Surrogate-model predictions for materials that may not exist (not first-principles results)

Task: estimate the ML-r²SCAN+U shifted to the HSE06 gap result for CaMnP₂O₇ [P2₁/c].
Answer: E_onset (direct absorption, α = 10/μm) 7.95 eV

Q: What does ML-r²SCAN+U shifted to the HSE06 gap give for Cr₃V₅O₁₂ [I2₁3]?
A: The E_onset (direct absorption, α = 10/μm) is 1.88 eV.

Q: What does ML-r²SCAN shifted to the HSE06 gap give for ScMoN₃ [P2₁/m]?
A: The E_onset (direct absorption, α = 10/μm) is 2.83 eV.

Task: estimate the ML-r²SCAN shifted to the HSE06 gap result for Y₂Tl₇O₁₄ [P1].
Answer: E_onset (direct absorption, α = 10/μm) 2.05 eV

Task: estimate the ML-r²SCAN shifted to the HSE06 gap result for Bi₃BS₆ [Cmc2₁].
Answer: E_onset (direct absorption, α = 10/μm) 2.36 eV

Q: What does ML-r²SCAN shifted to the HSE06 gap give for ThSi₆Ge₂O₁₈ [C2/c]?
A: The E_onset (direct absorption, α = 10/μm) is 7.93 eV.

Q: What does ML-r²SCAN+rVV10 shifted to the HSE06 gap give for C₁₉H₁₆Br₂O₂ [P1̄]?
A: The E_onset (direct absorption, α = 10/μm) is 3.97 eV.

Q: What does ML-r²SCAN shifted to the HSE06 gap give for SnHfO₄ [I4₁md]?
A: The E_onset (direct absorption, α = 10/μm) is 5.72 eV.

Q: What does ML-r²SCAN shifted to the HSE06 gap give for Sr₂ZrTiO₆ [I4/m]?
A: The E_onset (direct absorption, α = 10/μm) is 4.72 eV.

Task: estimate the ML-r²SCAN shifted to the HSE06 gap result for RaTaWO₆ [I4₁/acd].
Answer: E_onset (direct absorption, α = 10/μm) 2.92 eV

Q: What does ML-r²SCAN shifted to the HSE06 gap give for CaNb₄O₁₁ [P6₃22]?
A: The E_onset (direct absorption, α = 10/μm) is 4.57 eV.

Task: estimate the ML-r²SCAN+U shifted to the HSE06 gap result for Nb₄CoSb₄PdO₂₄ [P1̄].
Answer: E_onset (direct absorption, α = 10/μm) 3.31 eV

Q: What does ML-r²SCAN+rVV10 shifted to the HSE06 gap give for CaCd2Br6 [C2/m]?
A: The E_onset (direct absorption, α = 10/μm) is 5.12 eV.

Q: What does ML-r²SCAN+rVV10 shifted to the HSE06 gap give for Na₂CuAsS₄ [Pc]?
A: The E_onset (direct absorption, α = 10/μm) is 2.72 eV.

Task: estimate the ML-r²SCAN+U shifted to the HSE06 gap result for LiFeTeO₆ [P4₂nm].
Answer: E_onset (direct absorption, α = 10/μm) 2.28 eV

Q: What does ML-r²SCAN shifted to the HSE06 gap give for Li₃SeF [P2₁/c]?
A: The E_onset (direct absorption, α = 10/μm) is 4.86 eV.

Task: estimate the ML-r²SCAN shifted to the HSE06 gap result for Cu₂IrWSO₇ [P3̄m1].
Answer: E_onset (direct absorption, α = 10/μm) 1.85 eV

Q: What does ML-r²SCAN shifted to the HSE06 gap + SOC give for Na₃AtBr₂ [P3̄m1]?
A: The E_onset (direct absorption, α = 10/μm) is 4.95 eV.

Task: estimate the ML-r²SCAN+U shifted to the HSE06 gap result for CrMoF₇ [C2].
Answer: E_onset (direct absorption, α = 10/μm) 4.23 eV

Task: estimate the ML-r²SCAN shifted to the HSE06 gap result for Ca₂NbN₃ [C2/c].
Answer: E_onset (direct absorption, α = 10/μm) 3.00 eV

Q: What does ML-r²SCAN+rVV10 shifted to the HSE06 gap give for GaTeS₃ [P2₁/c]?
A: The E_onset (direct absorption, α = 10/μm) is 0.95 eV.

Task: estimate the ML-r²SCAN+U shifted to the HSE06 gap result for YCrCoO6 [P-31c].
Answer: E_onset (direct absorption, α = 10/μm) 2.20 eV

Task: estimate the ML-r²SCAN shifted to the HSE06 gap result for Na₃La₃(BO₃)₄ [P6₃mc].
Answer: E_onset (direct absorption, α = 10/μm) 6.94 eV

Task: estimate the ML-r²SCAN shifted to the HSE06 gap result for K₄Nb₂Si₈O₂₃ [P1̄].
Answer: E_onset (direct absorption, α = 10/μm) 6.06 eV